Machine-learning estimates, not calculations

* bixbyite In2O3, beryllium at an indium site paired with a C_i interstitial: surrogate HSE06 (remark: shallow levels aren't counted) ε(+3/+1) − E_V 2.33 eV